Output of a DFT surrogate for known or invented materials (not calculations):

Tm3B5O12 (#53) was studied in ML-HSE06 (remark: 4f levels left out), where its predicted band-gap energy equals 7.32 eV.